# Neural-network predictions for materials that may not exist (not calculations)

SiAl₇ [P-43m] by ML-r²SCAN => shear sound velocity 3.7 km/s
NaTiPO4 [P21/m] by ML-r2SCAN+U => shear sound velocity 3.2 km/s
Ca₄MgPb₃ [Im-3m] by ML-r²SCAN => shear sound velocity 2.0 km/s
FeSc₃O₆ [Ia-3] by ML-r2SCAN+U => shear sound velocity 4.6 km/s
LiBiPt₂O₄ [P4/nmm] by ML-r²SCAN => shear sound velocity 1.9 km/s
Ni₈Rh₂Sn [C2/m] by ML-r²SCAN => shear sound velocity 3.0 km/s
GaV₃S₉ [P2₁/c] by ML-r²SCAN => shear sound velocity 2.2 km/s
As₂Si₂Te₃ [R-3m] by ML-r2SCAN+rVV10 => shear sound velocity 1.9 km/s
YSe2F5 [P-1] by ML-r2SCAN+U+rVV10 => shear sound velocity 2.1 km/s
Mo₃Fe₈Sr [Fmmm] by ML-r²SCAN => shear sound velocity 2.9 km/s
SrLaZnSbO6 [Pc] by ML-r²SCAN => shear sound velocity 3.1 km/s
BaLa3Rh [Pm-3m] by ML-r²SCAN => shear sound velocity 1.5 km/s
NbMo₇ [P4/mmm] by ML-r²SCAN => shear sound velocity 3.5 km/s
Ti₄ZnGa₅ [P4/m] by ML-r²SCAN => shear sound velocity 3.5 km/s
Sr₂YAl₃ [P6₃/mmc] by ML-r²SCAN => shear sound velocity 3.1 km/s
SrPt₂CuGa₂ [P-3m1] by ML-r²SCAN => shear sound velocity 1.7 km/s
Li₃AcY₂Sn₆O₁₂ [Cmcm] by ML-r²SCAN => shear sound velocity 2.3 km/s
La₄Ni₃CrSn₄ [P-4m2] by ML-r²SCAN => shear sound velocity 2.0 km/s
Au₄GaSn₂As [I4/mmm] by ML-r²SCAN => shear sound velocity 1.15 km/s
V₂O₅ [C2/m] by ML-r²SCAN => shear sound velocity 3.3 km/s
La4NiSb [P21/c] by ML-r²SCAN => shear sound velocity 1.6 km/s
BaSrZnGa [R-3m] by ML-r²SCAN => shear sound velocity 1.6 km/s
SrLaPd2Al4 [Amm2] by ML-r²SCAN => shear sound velocity 2.6 km/s
AgLiF₆ [P-1] by ML-r²SCAN => shear sound velocity 2.1 km/s